A fitted model's guesses for possibly hypothetical materials (not calculations)

According to ML-HSE, Er5Sc14Sb3Se10S4 (R-3m) (remark: 4f levels left out) has an estimated band-gap energy of 0.00 eV. At the ML-r²SCAN level, Sr4Ca2Ta3Bi3O18 (P-1) shows a static dielectric constant κ of 45.4.